Surrogate-model predictions

P63/mmc Os(0001) on P4/nmm LaCuOSe(101)
functional: estimated r2SCAN+rVV10
remark: this method failed a lab check: work of separation
work of separation W_sep: 1.96 J m⁻²

RuAl(110) on an Al-ended Ti₂AlN(0001) (211 MAX type) substrate
functional: estimated r2SCAN+rVV10
remark: this method has passed no lab check, and failed one on pairs that react
work of separation W_sep: 4.09 J m⁻²

rhombohedral Bi₄Se₃(0001)/hexagonal BaAg₅(0001) interface
functional: estimated r2SCAN+rVV10
work of separation W_sep: 1.06 J m⁻²

TiSi₂(001) (Cmcm)/bcc Na(100) interface
functional: estimated r2SCAN+rVV10
work of separation W_sep: 0.85 J m⁻²

bcc K(110)/antifluorite Be₂C(111) interface
functional: estimated r2SCAN+rVV10
remark: this method failed a lab check: work of separation
work of separation W_sep: 0.28 J m⁻²

hexagonal Dy(0001)/C15 HfMo₂(110) interface
functional: estimated r2SCAN+rVV10
work of separation W_sep: 3.58 J m⁻²

hexagonal Hf(101̄0)/M-LiTa₃O₈(110) interface
functional: estimated r2SCAN+rVV10
remark: this method failed a lab check: work of separation
work of separation W_sep: 2.73 J m⁻²

fcc Ag(111)/orthorhombic Ti₆Ge₅(110) interface
functional: estimated r2SCAN+rVV10
work of separation W_sep: 2.26 J m⁻²

fcc Ni(100)/hexagonal CaAgAs(0001) interface
functional: estimated r2SCAN+rVV10
remark: this method failed a lab check: work of separation
work of separation W_sep: 1.44 J m⁻²

orthorhombic FeP₂(010)/SiO₂(101) (I4̄2d) interface
functional: estimated r2SCAN+rVV10
work of separation W_sep: 1.75 J m⁻²

I4/mcm Mo5Ge3(110) on I41md NbP(001)
functional: estimated r2SCAN+rVV10
work of separation W_sep: 4.42 J m⁻²

P63/mmc Ta2AlC(0001) on P63mc GaN(0001)A
functional: estimated r2SCAN+rVV10
remark: this method failed a lab check: work of separation
work of separation W_sep: 4.81 J m⁻²

tetragonal Sn(100)/orthorhombic BaTiO₃(010) interface
functional: estimated r2SCAN+rVV10
remark: this method failed a lab check: work of separation
work of separation W_sep: 0.66 J m⁻²

orthorhombic NiSi(001)/cubic Co₂MnSi(111) interface
functional: estimated r2SCAN+rVV10
work of separation W_sep: 4.34 J m⁻²

rock-salt HoS(100)/Cu3Au-type PaIr₃(100) interface
functional: estimated r2SCAN+rVV10
work of separation W_sep: 3.04 J m⁻²

Cmcm YGe3(010) on F-43m GaAs(100)
functional: estimated r2SCAN+rVV10
remark: this method failed a lab check: work of separation
work of separation W_sep: 2.27 J m⁻²